## Hg₀.₁₂₅Cd₀.₆₈₇₅Mg₀.₁₈₇₅Te/HgCdTe (Hg fraction 0.375) interface, coherently strained to (001)-oriented CdTe
ML-HSE06 + SOC results
remark: this method failed a lab check
ΔE_c (Hg₀.₃₇₅Cd₀.₆₂₅Te relative to Hg₀.₁₂₅Cd₀.₆₈₇₅Mg₀.₁₈₇₅Te): -0.47 eV

## In₀.₆₂₅Al₀.₂₅Ga₀.₁₂₅As/In₀.₅₆₂₅Al₀.₄₃₇₅As₀.₃₁₂₅Sb₀.₆₈₇₅ interface, coherently strained to (001)-oriented GaSb
ML-HSE06 + SOC results
remark: this method failed a lab check
ΔE_c (In₀.₅₆₂₅Al₀.₄₃₇₅As₀.₃₁₂₅Sb₀.₆₈₇₅ relative to In₀.₆₂₅Al₀.₂₅Ga₀.₁₂₅As): 0.63 eV

## In₀.₂₅Al₀.₅Ga₀.₂₅N/CdZnO (Cd fraction 0.125) interface, coherently strained to (0001)-oriented In₀.₀₆₂₅Al₀.₆₈₇₅Ga₀.₂₅N
ML-HSE06 + SOC results
remark: this method failed a lab check
ΔE_c (Cd₀.₁₂₅Zn₀.₈₇₅O relative to In₀.₂₅Al₀.₅Ga₀.₂₅N): -0.54 eV

## InGaAs (In fraction 0.75)/ZnMgSe (Zn fraction 0.5625) interface, coherently strained to (001)-oriented In₀.₂₅Al₀.₇₅As
ML-HSE06 + SOC results
remark: this method failed a lab check
ΔE_c (Zn₀.₅₆₂₅Mg₀.₄₃₇₅Se relative to In₀.₇₅Ga₀.₂₅As): 0.87 eV

## In₀.₈₇₅Ga₀.₁₂₅As₀.₅Sb₀.₅/In₀.₀₆₂₅Al₀.₄₃₇₅Ga₀.₅Sb interface, coherently strained to (001)-oriented InAs
ML-HSE06 + SOC results
remark: this method failed a lab check
ΔE_c (In₀.₀₆₂₅Al₀.₄₃₇₅Ga₀.₅Sb relative to In₀.₈₇₅Ga₀.₁₂₅As₀.₅Sb₀.₅): 1.00 eV

## In₀.₄₃₇₅Ga₀.₅₆₂₅As₀.₇₅Sb₀.₂₅/In₀.₄₃₇₅Al₀.₁₂₅Ga₀.₄₃₇₅As₀.₉₃₇₅P₀.₀₆₂₅ interface, coherently strained to (110)-oriented InAs₀.₃₁₂₅P₀.₆₈₇₅
ML-HSE06 + SOC results
remark: this method failed a lab check
ΔE_c (In₀.₄₃₇₅Al₀.₁₂₅Ga₀.₄₃₇₅As₀.₉₃₇₅P₀.₀₆₂₅ relative to In₀.₄₃₇₅Ga₀.₅₆₂₅As₀.₇₅Sb₀.₂₅): -0.04 eV

## GaAsSb (Sb fraction 0.4375)/In₀.₂₅Ga₀.₇₅As₀.₇₅P₀.₂₅ interface, coherently strained to (110)-oriented In₀.₅₆₂₅Ga₀.₄₃₇₅As
ML-HSE06 + SOC results
remark: this method failed a lab check
ΔE_c (In₀.₂₅Ga₀.₇₅As₀.₇₅P₀.₂₅ relative to GaAs₀.₅₆₂₅Sb₀.₄₃₇₅): -0.33 eV

## In₀.₅Al₀.₅As₀.₃₇₅P₀.₆₂₅/SiGe (Ge fraction 0.4375) interface, coherently strained to (001)-oriented Si
ML-HSE06 + SOC results
remark: this method failed a lab check
ΔE_c (Si₀.₅₆₂₅Ge₀.₄₃₇₅ relative to In₀.₅Al₀.₅As₀.₃₇₅P₀.₆₂₅): -0.09 eV

## In₀.₁₈₇₅Al₀.₀₆₂₅Ga₀.₇₅As/Al₀.₇₅Ga₀.₂₅As₀.₇₅Sb₀.₂₅ interface, coherently strained to (001)-oriented GaAs
ML-HSE06 + SOC results
remark: this method failed a lab check
ΔE_c (Al₀.₇₅Ga₀.₂₅As₀.₇₅Sb₀.₂₅ relative to In₀.₁₈₇₅Al₀.₀₆₂₅Ga₀.₇₅As): 0.30 eV

## Si0.25Ge0.75/MgS on In0.5625Al0.4375As(001)
ML-HSE06 + SOC results
remark: this method failed a lab check
ΔE_c (MgS relative to Si₀.₂₅Ge₀.₇₅): 0.75 eV

## In0.375Al0.625As0.625P0.375/Al0.25Ga0.75As on GaAs(110)
ML-HSE06 + SOC results
remark: this method failed a lab check
ΔE_c (Al₀.₂₅Ga₀.₇₅As relative to In₀.₃₇₅Al₀.₆₂₅As₀.₆₂₅P₀.₃₇₅): 0.10 eV

## ZnO/In₀.₂₅Al₀.₃₇₅Ga₀.₃₇₅N interface, coherently strained to (0001)-oriented ZnO
ML-HSE06 + SOC results
remark: this method failed a lab check
ΔE_c (In₀.₂₅Al₀.₃₇₅Ga₀.₃₇₅N relative to ZnO): 0.10 eV

## In0.125Al0.375Ga0.5As/In0.8125Al0.1875As on GaSb(110)
ML-HSE06 + SOC results
remark: this method failed a lab check
ΔE_c (In₀.₈₁₂₅Al₀.₁₈₇₅As relative to In₀.₁₂₅Al₀.₃₇₅Ga₀.₅As): -0.11 eV

## Si0.6875Ge0.3125/AlAs on GaAs(110)
ML-HSE06 + SOC results
remark: this method failed a lab check
ΔE_c (AlAs relative to Si₀.₆₈₇₅Ge₀.₃₁₂₅): 0.26 eV

## InGaSb (In fraction 0.3125)/GaAsP (P fraction 0.5) interface, coherently strained to (001)-oriented InP
ML-HSE06 + SOC results
remark: this method failed a lab check
ΔE_c (GaAs₀.₅P₀.₅ relative to In₀.₃₁₂₅Ga₀.₆₈₇₅Sb): -0.21 eV

## AlAsSb (Sb fraction 0.1875)/In₀.₈₁₂₅Ga₀.₁₈₇₅As₀.₈₁₂₅P₀.₁₈₇₅ interface, coherently strained to (001)-oriented InP
ML-HSE06 + SOC results
remark: this method failed a lab check
ΔE_c (In₀.₈₁₂₅Ga₀.₁₈₇₅As₀.₈₁₂₅P₀.₁₈₇₅ relative to AlAs₀.₈₁₂₅Sb₀.₁₈₇₅): -0.72 eV

## Ge/SiGe (Ge fraction 0.5) interface, coherently strained to (110)-oriented GaAs
ML-HSE06 + SOC results
remark: this method failed a lab check
ΔE_c (Si₀.₅Ge₀.₅ relative to Ge): -0.13 eV

## InAlAs (In fraction 0.5625)/CdMgTe (Cd fraction 0.8125) interface, coherently strained to (001)-oriented In₀.₂₅Al₀.₇₅As
ML-HSE06 + SOC results
remark: this method failed a lab check
ΔE_c (Cd₀.₈₁₂₅Mg₀.₁₈₇₅Te relative to In₀.₅₆₂₅Al₀.₄₃₇₅As): 0.15 eV

## Al₀.₈₁₂₅Ga₀.₁₈₇₅As₀.₉₃₇₅P₀.₀₆₂₅/Al₀.₁₈₇₅Ga₀.₈₁₂₅As₀.₆₂₅P₀.₃₇₅ interface, coherently strained to (001)-oriented AlP
ML-HSE06 + SOC results
remark: this method failed a lab check
ΔE_c (Al₀.₁₈₇₅Ga₀.₈₁₂₅As₀.₆₂₅P₀.₃₇₅ relative to Al₀.₈₁₂₅Ga₀.₁₈₇₅As₀.₉₃₇₅P₀.₀₆₂₅): 0.35 eV

## Al₀.₄₃₇₅Ga₀.₅₆₂₅P₀.₆₈₇₅Sb₀.₃₁₂₅/GaPSb (Sb fraction 0.3125) interface, coherently strained to (001)-oriented ZnSe
ML-HSE06 + SOC results
remark: this method failed a lab check
ΔE_c (GaP₀.₆₈₇₅Sb₀.₃₁₂₅ relative to Al₀.₄₃₇₅Ga₀.₅₆₂₅P₀.₆₈₇₅Sb₀.₃₁₂₅): 0.13 eV

## GaPSb (Sb fraction 0.3125)/AlAs interface, coherently strained to (001)-oriented In₀.₈₇₅Al₀.₁₂₅As
ML-HSE06 + SOC results
remark: this method failed a lab check
ΔE_c (AlAs relative to GaP₀.₆₈₇₅Sb₀.₃₁₂₅): 0.17 eV

## Al₀.₄₃₇₅Ga₀.₅₆₂₅As₀.₇₅P₀.₂₅/SiSn (Sn fraction 0.03125) interface, coherently strained to (001)-oriented GaAs
ML-HSE06 + SOC results
remark: this method failed a lab check
ΔE_c (Si₀.₉₆₈₇₅Sn₀.₀₃₁₂₅ relative to Al₀.₄₃₇₅Ga₀.₅₆₂₅As₀.₇₅P₀.₂₅): -0.73 eV

## In₀.₂₅Al₀.₅₆₂₅Ga₀.₁₈₇₅As/AlGaAs (Al fraction 0.875) interface, coherently strained to (001)-oriented In₀.₀₆₂₅Al₀.₃₇₅Ga₀.₅₆₂₅As
ML-HSE06 + SOC results
remark: this method failed a lab check
ΔE_c (Al₀.₈₇₅Ga₀.₁₂₅As relative to In₀.₂₅Al₀.₅₆₂₅Ga₀.₁₈₇₅As): -0.09 eV

## Si0.9375Sn0.0625/Si0.125Ge0.875 on Si(001)
ML-HSE06 + SOC results
remark: this method failed a lab check
ΔE_c (Si₀.₁₂₅Ge₀.₈₇₅ relative to Si₀.₉₃₇₅Sn₀.₀₆₂₅): 0.35 eV

## In₀.₅Al₀.₁₈₇₅Ga₀.₃₁₂₅As/InGaP (In fraction 0.5625) interface, coherently strained to (001)-oriented GaAs₀.₃₁₂₅P₀.₆₈₇₅
ML-HSE06 + SOC results
remark: this method failed a lab check
ΔE_c (In₀.₅₆₂₅Ga₀.₄₃₇₅P relative to In₀.₅Al₀.₁₈₇₅Ga₀.₃₁₂₅As): 0.31 eV

## Al₀.₅₆₂₅Ga₀.₄₃₇₅As₀.₈₁₂₅Sb₀.₁₈₇₅/Zn₀.₃₁₂₅Cd₀.₆₈₇₅S₀.₄₃₇₅Se₀.₅₆₂₅ interface, coherently strained to (110)-oriented In₀.₆₂₅Ga₀.₃₇₅As
ML-HSE06 + SOC results
remark: this method failed a lab check
ΔE_c (Zn₀.₃₁₂₅Cd₀.₆₈₇₅S₀.₄₃₇₅Se₀.₅₆₂₅ relative to Al₀.₅₆₂₅Ga₀.₄₃₇₅As₀.₈₁₂₅Sb₀.₁₈₇₅): -0.62 eV

## Al₀.₆₂₅Ga₀.₃₇₅As₀.₃₇₅Sb₀.₆₂₅/In₀.₂₅Al₀.₇₅As₀.₁₈₇₅Sb₀.₈₁₂₅ interface, coherently strained to (001)-oriented GaSb
ML-HSE06 + SOC results
remark: this method failed a lab check
ΔE_c (In₀.₂₅Al₀.₇₅As₀.₁₈₇₅Sb₀.₈₁₂₅ relative to Al₀.₆₂₅Ga₀.₃₇₅As₀.₃₇₅Sb₀.₆₂₅): 0.24 eV

## InAsP (P fraction 0.3125)/CdSe interface, coherently strained to (001)-oriented ZnTe
ML-HSE06 + SOC results
remark: this method failed a lab check
ΔE_c (CdSe relative to InAs₀.₆₈₇₅P₀.₃₁₂₅): 0.13 eV

## Al0.5Ga0.5As0.6875Sb0.3125/In0.375Ga0.625As on In0.25Ga0.75As(001)
ML-HSE06 + SOC results
remark: this method failed a lab check
ΔE_c (In₀.₃₇₅Ga₀.₆₂₅As relative to Al₀.₅Ga₀.₅As₀.₆₈₇₅Sb₀.₃₁₂₅): -0.82 eV

## GaAs0.25Sb0.75/In0.25Al0.75As on GaSb(001)
ML-HSE06 + SOC results
remark: this method failed a lab check
ΔE_c (In₀.₂₅Al₀.₇₅As relative to GaAs₀.₂₅Sb₀.₇₅): 0.28 eV

## In₀.₈₁₂₅Al₀.₁₂₅Ga₀.₀₆₂₅As/In₀.₁₈₇₅Al₀.₈₁₂₅As₀.₅Sb₀.₅ interface, coherently strained to (110)-oriented CdS₀.₁₈₇₅Te₀.₈₁₂₅
ML-HSE06 + SOC results
remark: this method failed a lab check
ΔE_c (In₀.₁₈₇₅Al₀.₈₁₂₅As₀.₅Sb₀.₅ relative to In₀.₈₁₂₅Al₀.₁₂₅Ga₀.₀₆₂₅As): 1.05 eV

## Al₀.₇₅Ga₀.₂₅As₀.₅₆₂₅Sb₀.₄₃₇₅/AlAsSb (Sb fraction 0.875) interface, coherently strained to (001)-oriented Zn₀.₅Mg₀.₅Se
ML-HSE06 + SOC results
remark: this method failed a lab check
ΔE_c (AlAs₀.₁₂₅Sb₀.₈₇₅ relative to Al₀.₇₅Ga₀.₂₅As₀.₅₆₂₅Sb₀.₄₃₇₅): -0.17 eV